# Learned estimates of DFT results for possibly hypothetical materials (not calculations)

We ran ML-DFT (r2SCAN) on Ca3Ni3Ge in Cmcm and found that its ħω_p is 3.04 eV.
We ran an ML model of the study of adsorption in HSE06+D4 (starting from r2SCAN+rVV10's structures) on the (010) surface of ZnGeAsP in Cc and found that its ΔE_ads(CO) at the HSE06-D4 level is -0.43 eV.
We ran ML-DFT (r2SCAN) on the interface between ScNi and 3C-SiC(110) and found that its interfacial energy σ is 1.24 J/m².
When the a-Al0.8B0.2O0.33N0.78/Si interface is calculated with ML-r2SCAN with hybrid band edges (remark: a learned potential made the glass; this method failed a lab check), the conduction band step from Si to Al0.8B0.2O0.33N0.78 is 1.30 eV.
When K2ZnGeTe6S4 in I-42m is calculated with ML-hybrid DFT (HSE06), the estimated energy band gap is 1.49 eV.
We ran ML-r2SCAN+rVV10 on H19C12Br2N11O4 in P21 and found that its compression modulus is 14.5 GPa.
When magnesium on the lanthanum site in lanthanum pyrosilicate in C2/m (at the chemical potential limit most favorable to the defect) is calculated with ML-r2SCAN with HSE06 band edges (remark: further charges may be stable), the E_form (EF at midgap) is 0.81 eV.
We ran ML-DFT (r2SCAN) on ordered BeSi0.5Sn0.125Ge0.375As2 in I-4 and found that its hole mass is 0.34 m₀.